Approximate values: calculated results with some random noise added.

Here the p-type SBH for an IrGa contact on β-Ga2O3(010) (remark: this method failed its lab check) is given by approximate r²SCAN with HSE06 band edges as about 3.86 eV.
With the approximate HSE06 functional, the energy change on moving the impurity from the main interface site to the Al site in the bulk of AlN for Fe incorporated on Al or Ga sites at the AlN/GaN(0001) heterojunction interface (areal density 2.85 × 10¹⁴ cm⁻²) works out to about 0.1 eV.
For the change in n-type Schottky barrier height of the P-for-Si substitution at plane 4, site 1 (4-fold coordinated by Si) in a-Co0.50Si0.50-on-Si contact sample 2, approximate r²SCAN (VASP, relaxed, k points: 4) yields about -0.78 eV.
Property: pair binding energy (Si_Hf^{2-} + O_i^{2-} ⇌ (Si_Hf–O_i)^{4-}, > 0 is attractive); system: Si on Hf's site next to interstitial O in HfO2 (Pca21) (remark: some electrons of Si_Hf–O_i(-4) may be the host's own); approximate HSE06 value: about 0.3 eV.
Approximate HSE06 + SOC conduction band step from GaAs to In0.25Al0.75As0.4375P0.5625 for the interface of GaAs with In0.25Al0.75As0.4375P0.5625, pseudomorphic on GaAs(001): about 0.3 eV.
Method: approximate r²SCAN+rVV10 with HSE06 band edges; property: valence band step from WTeS to MgPSe3; structure: WTeS on MgPSe3 (remark: this method failed a lab check: barrier for holes); value: about -0.12 eV.
The valence band step from CdAs2O6 to AlF3 that approximate r²SCAN+rVV10 with HSE06 band edges assigns to AlF3(01-12) [R-3c] on top of CdAs2O6(10-10) [P-31m] is about -1.5 eV.
Property: pair binding energy (Mg_Ga^{0} + Si_Ga^{1+} ⇌ (Mg_Ga–Si_Ga)^{1+}, > 0 is attractive); system: the silicon–magnesium complex (Si_Ga–Mg_Ga) in β-Ga2O3 (No. 12); approximate HSE06 value: 0.35 eV.
Going by approximate r²SCAN (Ansatz, on a learned potential's structure, mesh ang: 32), the ΔE_seg per defect for the S-doped Cu Σ27(115) grain boundary (open substitutional site) should be -0.26 eV.
